Output of a DFT surrogate for materials that may not exist (not simulated directly):

[ML-r2SCAN+rVV10] triclinic Sn₆H₄AgN₅ (P1̄): hole effective mass m_p* = 1.01 m_e
[ML-r2SCAN+U and HSE06] tetragonal Nb₂CoO₆ (P4₂/mnm): static k value = 55.8